crystal, symmetry, theory, mh* [m0]
C2H8NiMoN2O4, "P2_1/c, monoclinic", ML-r2SCAN+rVV10, 7.7
Rb2NaScCl6, P21/c, ML-r2SCAN+rVV10, 8.6
Sn10H16As4O5, C2/c, ML-r2SCAN+rVV10, 1.49
Sr2Li6AlRe2N7, R-3, ML-DFT (r2SCAN), 1.93